Estimated by a model fitted to DFT

formula, symmetry, system, method, remark, result
monoclinic ZrO2, -, nearest-neighbor pair of W replacing a Zr atom and a Sn atom occupying a Zr site, ML-HSE06, shallow levels aren't counted, E(-2/-3) − E_VBM 5.16 eV
baddeleyite-type HfO2, -, Zr on Hf's site next to interstitial Co, ML-estimated HSE06, shallow levels aren't counted, location of ε(+2/+1) above the valence band edge 2.77 eV
silicon, -, Cl interstitial next to an interstitial Ni atom, surrogate HSE06, shallow levels aren't counted, position of the +1/0 level above the VBM 1.02 eV
rhombohedral LaAlO3, -, one Al atom in an interstitial position in the first coordination shell of one Sn atom in place of a host Al atom, ML-HSE06, shallow levels aren't counted, transition level above valence band (+2/+1) 4.6 eV
zinc-blende ZnTe, -, first-neighbour pair formed by N occupying one Te site and one Be atom in an interstitial position, ML-predicted HSE06, shallow levels aren't counted, +1/-1 level relative to the VBM 1.79 eV
ZrSiO4, I41/amd, Sn replacing a Zr atom next to the Zr vacancy, estimated HSE06, shallow levels aren't counted, ε(0/-2) − E_V 1.59 eV
4H-SiC, -, substitutional selenium impurity at the silicon site neighboring vanadium at an interstitial site, ML-estimated HSE, shallow levels aren't counted, (0/+) donor level above the valence band 2.34 eV
θ-Al2O3, C2/m, single Ta atom replacing Al immediately neighbouring one Te atom in place of a host O atom, ML-HSE06, shallow levels aren't counted, transition level above valence band (0/-1) 6.18 eV
2H-WS2, P63/mmc, 1NN complex of a vacancy on the S sublattice with one Zn atom in place of a host W atom, ML-HSE06, shallow levels aren't counted, (0/-1) level measured from the valence band maximum 0.54 eV
α-quartz SiO2, P3221, Na_Si-C_i complex, surrogate HSE06, shallow levels aren't counted, +1/0 thermodynamic level (from VBM) 2.85 eV
rutile SnO2, P42/mnm, Zn on Sn's site next to interstitial Cr, ML-HSE06, shallow levels aren't counted, (+1/0) level measured from the valence band maximum 2.39 eV
diamond-cubic Ge, -, F_i-Mn_i pair, estimated HSE06, shallow levels aren't counted, transition level for +1/0 relative to the VBM 0.45 eV
C-type Sc2O3, -, I at an O site paired with substitutional Mg on the Sc sublattice, ML-HSE06, shallow levels aren't counted, thermodynamic charge transition level (+2/0) from the valence band 1.03 eV
wurtzite GaN, -, substitutional arsenic on the nitrogen sublattice paired with a fluorine atom occupying a nitrogen site, surrogate HSE06, shallow levels aren't counted, location of ε(+2/0) above the valence band edge 2.37 eV
bixbyite In2O3, -, first-neighbour pair formed by Be on the In sublattice and one N atom in place of a host O atom, ML-HSE06, shallow levels aren't counted, +2/+1 ionization level above the VBM 2.01 eV
anatase TiO2, I41/amd, 1NN complex of the F_O substitutional defect with Mg on the Ti sublattice, ML-HSE06, shallow levels aren't counted, energy of the +1/-1 transition above the valence band top 1.1 eV
quartz-type GeO2, -, Be_Ge-H_i complex, estimated HSE06, shallow levels aren't counted, transition level above valence band (0/-1) 1.88 eV
2H-WSe2, -, W_Se-H_i pair, estimated HSE06, shallow levels aren't counted, transition level for +1/0 relative to the VBM 1.21 eV
β-Si3N4, -, complex of Ge on the Si sublattice and N at an interstitial site at nearest-neighbour separation, ML-predicted HSE06, shallow levels aren't counted, E(+1/0) − E_VBM 1.66 eV
zinc-blende InP, -, interstitial Be in the first coordination shell of one Ta atom in place of a host In atom, ML-estimated HSE06, shallow levels aren't counted, transition level above valence band (+1/0) 1.32 eV
beta-Ga2O3, C2/m, nearest-neighbor pair of Sr at a Ga site and a Li atom occupying a Ga site, ML-estimated HSE06, shallow levels aren't counted, transition level above valence band (-2/-3) 2.48 eV
wurtzite BeO, P63mc, Hf on Be's site next to interstitial F, ML-estimated HSE06, shallow levels aren't counted, thermodynamic +2/+1 level above the valence band 0.56 eV
wurtzite AlN, -, N_i defect adjacent to the Mn_Al substitutional defect, ML-predicted HSE06, shallow levels aren't counted, transition level above valence band (0/-1) 2.77 eV
zinc-blende Si₀.₅Ge₀.₅, "F4̄3m, No. 216", "vanadium in an interstitial position next to an O substitutional on Si, an ordered alloy", ML-HSE, shallow levels aren't counted, (0/−) CTL above the VBM 0.87 eV
rock-salt MgO, -, Mg vacancy next to an O vacancy, surrogate HSE06, shallow levels aren't counted, transition level above valence band (+1/0) 0.41 eV
HfSiO4, I41/amd, P_O-Re_Hf complex, estimated HSE06, shallow levels aren't counted, -1/-2 ionization level above the VBM 5.66 eV
zinc-blende BAs, -, nearest-neighbor pair of Ge substituting for B and B in place of one As atom, surrogate HSE06, shallow levels aren't counted, transition level above valence band (0/-1) 0.44 eV
"Hf0.5Zr0.5O2 in hafnia's polar orthorhombic form, with Hf and Zr in alternate (001) planes", -, C occupying one O site directly beside the Li_Hf substitutional defect, ML-predicted HSE06, shallow levels aren't counted, transition level above valence band (+5/+3) 1.11 eV
c-BN, -, P atom occupying a N site paired with an Y atom occupying a B site, estimated HSE06, shallow levels aren't counted, transition level above valence band (+2/+1) 1.12 eV
antiferrodistortive SrTiO3, -, nearest-neighbour pair of a single Ni atom replacing Ti and Cl occupying one O site, estimated HSE06, shallow levels aren't counted, (+2/+1) level measured from the valence band maximum 0.44 eV
cubic Y2O3, Ia-3, N on O's site next to P on O's site, ML-predicted HSE06, shallow levels aren't counted, E(+1/0) − E_VBM 3.11 eV
diamond, -, one Ge atom in place of a host C atom and Cl at an interstitial site side by side, ML-estimated HSE06, shallow levels aren't counted, transition level above valence band (+1/0) 2.88 eV